Surrogate-model predictions

Task: estimate the surrogate HSE06 result for interstitial Li next to interstitial Na in α-quartz SiO2 (P3221).
Answer: binding energy (positive if they attract) (Li_i(+1) + Na_i(+1) → Li_i–Na_i(+2)) -1.1 eV

Task: estimate the estimated HSE06 result for a sulfur–chlorine defect pair (SC–ClC) in 4H-silicon carbide.
Answer: binding energy (positive if they attract) (Cl_C(+1) + S_C(+2) → Cl_C–S_C(+3)) -0.5 eV

Task: estimate the estimated HSE06 result for a fluorine–chlorine defect pair (F_i–Cl_i) in cubic indium oxide.
Answer: binding energy (positive if they attract) (Cl_i(+1) + F_i(-1) → Cl_i–F_i(0)) 0.71 eV

Task: estimate the estimated HSE06 result for a lithium–fluorine defect pair (Li_i–F_O) in Si2N2O (disilicon dinitride oxide) (Cmc21, orthorhombic).
Answer: binding energy (positive if they attract) (F_O(-1) + Li_i(+1) → F_O–Li_i(0)) 1.6 eV

Q: What does estimated HSE06 give for a sodium–manganese defect pair (NaGa–MnGa) in GaN (gallium nitride)?
A: The binding energy (positive if they attract) (between neutral defects) is 1.83 eV.

Q: What does estimated HSE06 give for Cl on N's site next to Mg on Al's site in wurtzite AlN (P63mc)?
A: The binding energy (positive if they attract) (Fermi level at the conduction band's bottom) is 0.54 eV.

Q: What does ML-estimated HSE06 give for Se on Si's site next to interstitial Co in diamond cubic Si (Fd-3m)?
A: The binding energy (positive if they attract) (Se_Si(0) + Co_i(0) → Se_Si–Co_i(0)) is 0.63 eV.

Task: estimate the ML-predicted HSE06 result for a magnesium–hafnium defect pair (MgZn–HfZn) in ZnO (zinc oxide).
Answer: binding energy (positive if they attract) (Hf_Zn(+2) + Mg_Zn(0) → Hf_Zn–Mg_Zn(+2)) 0.02 eV

Q: What does ML-HSE06 give for Al on Mo's site next to Re on Mo's site in 2H-MoS2 (P63/mmc)?
A: The binding energy (positive if they attract) (Al_Mo(-1) + Re_Mo(+1) → Al_Mo–Re_Mo(0)) is 0.37 eV.

Task: estimate the ML-predicted HSE06 result for an oxygen–iodine defect pair (O_i–I_O) in o-hafnium oxide (Pca21, orthorhombic).
Answer: binding energy (positive if they attract) (Fermi level at the host's own trapped hole's level) 0.21 eV

Task: estimate the surrogate HSE06 result for a tantalum–arsenic defect pair (TaSi–AsSi) in β-silicon nitride.
Answer: binding energy (positive if they attract) (As_Si(-1) + Ta_Si(+1) → As_Si–Ta_Si(0)) 1.42 eV

Q: What does ML-estimated HSE06 give for a titanium–gallium defect pair (TiAl–GaLa) in rhombohedral lanthanum aluminate?
A: The binding energy (positive if they attract) (Ga_La(-2) + Ti_Al(0) → Ga_La–Ti_Al(-2)) is 0.34 eV.

Q: What does ML-estimated HSE06 give for a carbon–aluminum defect pair (CSi–AlSi) in HfSiO4 (hafnium silicate) (I41/amd, tetragonal)?
A: The binding energy (positive if they attract) (Al_Si(-1) + C_Si(0) → Al_Si–C_Si(-1)) is 0.24 eV.

Task: estimate the estimated HSE06 result for As on Ga's site next to Si on Ga's site in beta-Ga2O3 (C2/m).
Answer: binding energy (positive if they attract) (between neutral defects) 0.11 eV

Task: estimate the ML-HSE06 result for a rhenium–lithium defect pair (ReAl–LiAl) in AlAs (aluminum arsenide).
Answer: binding energy (positive if they attract) (Li_Al(-1) + Re_Al(+1) → Li_Al–Re_Al(0)) 1.16 eV

Q: What does ML-predicted HSE06 give for a tantalum–aluminum defect pair (TaZr–AlZr) in monoclinic zirconia?
A: The binding energy (positive if they attract) (Al_Zr(0) + Ta_Zr(+1) → Al_Zr–Ta_Zr(+1)) is 0.14 eV.